Learned estimates of DFT results for real and hypothetical materials:

Calculations on hexagonal WIrGa (P6̄2m, No. 189) with ML-r²SCAN yield a ρλ along the worst axis of 28.2 ×10⁻¹⁶ Ω m².
Calculations on rhombohedral Hf₂CS (R3m, No. 160) with ML-r²SCAN yield a ρλ along the worst axis of 131 ×10⁻¹⁶ Ω m².
Calculations on ScZn2Co4Pt6 (Fmmm) with ML-r²SCAN yield a ρλ along the worst axis of 19.0 ×10⁻¹⁶ Ω m².
With ML-r²SCAN, we obtain for hexagonal Sc₂RhGa₃ (P6₃/mmc, No. 194) a ρλ along the worst axis of 51 ×10⁻¹⁶ Ω m².
Calculations on HoTb3Si2 (P63/mmc) with ML-r²SCAN yield a ρλ along the worst axis of 31.6 ×10⁻¹⁶ Ω m².
With ML-r2SCAN+rVV10, we obtain for tetragonal YMo₄N₅ (P4₂mc, No. 105) a ρλ along the worst axis of 106 ×10⁻¹⁶ Ω m².
Calculations on trigonal NiGa₃Ag₂ (P3̄m1, No. 164) with ML-r²SCAN yield a ρλ along the worst axis of 14.3 ×10⁻¹⁶ Ω m².
With ML-r²SCAN, we obtain for orthorhombic InSi₂P₆Rh₁₂Au₃ (Pmm2, No. 25) a ρλ along the worst axis of 64 ×10⁻¹⁶ Ω m².
Calculations on rhombohedral Gd₂CoIr (R3m, No. 160) with ML-r2SCAN+rVV10 yield a ρλ along the worst axis of 38.2 ×10⁻¹⁶ Ω m².
Calculations on tetragonal LaZn₂Ga₂ (I4/mmm, No. 139) with ML-r²SCAN yield a ρλ along the worst axis of 18.2 ×10⁻¹⁶ Ω m².
Calculations on tetragonal HfNbNi₁₄ (P4/mmm, No. 123) with ML-r²SCAN yield a ρλ along the worst axis of 24.5 ×10⁻¹⁶ Ω m².
With ML-r²SCAN, we obtain for Nb28Zn2MoPd4 (R3m) a ρλ along the worst axis of 17.0 ×10⁻¹⁶ Ω m².
Calculations on GaSn8Mo14Pt2 (P3) with ML-r²SCAN yield a ρλ along the worst axis of 44.5 ×10⁻¹⁶ Ω m².
With ML-r²SCAN, we obtain for Sc4Ta2Ge6Ru3 (Cmc21) a ρλ along the worst axis of 62 ×10⁻¹⁶ Ω m².
With ML-r²SCAN, we obtain for hexagonal Ba₆CoSb₂ (P6̄2m, No. 189) a ρλ along the worst axis of 151 ×10⁻¹⁶ Ω m².
Calculations on orthorhombic Mn₂Co₃In (Cmmm, No. 65) with ML-r²SCAN yield a ρλ along the worst axis of 20.4 ×10⁻¹⁶ Ω m².
With ML-r²SCAN, we obtain for Ca4Sn3In5 (Pm) a ρλ along the worst axis of 36.7 ×10⁻¹⁶ Ω m².
Calculations on monoclinic Y₃Au₂Al₂ (C2/m, No. 12) with ML-r²SCAN yield a ρλ along the worst axis of 37.1 ×10⁻¹⁶ Ω m².
With ML-r²SCAN, we obtain for monoclinic Zr₄NS (C2/m, No. 12) a ρλ along the worst axis of 25.5 ×10⁻¹⁶ Ω m².
Calculations on tetragonal Ni₃Pt (I4/mmm, No. 139) with ML-r²SCAN yield a ρλ along the worst axis of 7.5 ×10⁻¹⁶ Ω m².
Calculations on orthorhombic Sc₃CoIr₂ (Cmmm, No. 65) with ML-r²SCAN yield a ρλ along the worst axis of 29.6 ×10⁻¹⁶ Ω m².
Calculations on InCa3Bi8 (R3m) with ML-r²SCAN yield a ρλ along the worst axis of 26.9 ×10⁻¹⁶ Ω m².
With ML-r2SCAN+rVV10, we obtain for orthorhombic LiLa₃Mg₃Bi₁₀ (Fmm2, No. 42) a ρλ along the worst axis of 138 ×10⁻¹⁶ Ω m².
Calculations on orthorhombic CrFeAs₂ (Pnnm, No. 58) with ML-r²SCAN yield a ρλ along the worst axis of 27.1 ×10⁻¹⁶ Ω m².
Calculations on tetragonal Th₂Pd₂Au (P4/mbm, No. 127) with ML-r²SCAN yield a ρλ along the worst axis of 17.5 ×10⁻¹⁶ Ω m².
With ML-r²SCAN, we obtain for monoclinic ordered Ca₀.₅Ba₀.₅Rh₂In₂ (P2₁/m, No. 11) a ρλ along the worst axis of 45.4 ×10⁻¹⁶ Ω m².
Calculations on tetragonal Pd₅Au₂Sn (I4/mmm, No. 139) with ML-r²SCAN yield a ρλ along the worst axis of 23.2 ×10⁻¹⁶ Ω m².
With ML-r²SCAN, we obtain for trigonal CoNbSnB (P3̄m1, No. 164) a ρλ along the worst axis of 44.4 ×10⁻¹⁶ Ω m².
Calculations on trigonal FeNiMgAl (P3̄1m, No. 162) with ML-r²SCAN yield a ρλ along the worst axis of 30.3 ×10⁻¹⁶ Ω m².
Calculations on Sr2ZnSb3P4Pb3W9 (P3) with ML-r²SCAN yield a ρλ along the worst axis of 129 ×10⁻¹⁶ Ω m².
With ML-r²SCAN, we obtain for tetragonal Cu₄NiPtRh₃ (I4/mmm, No. 139) a ρλ along the worst axis of 12.4 ×10⁻¹⁶ Ω m².
Calculations on orthorhombic Mg₁₄AlP (Amm2, No. 38) with ML-r²SCAN yield a ρλ along the worst axis of 18.1 ×10⁻¹⁶ Ω m².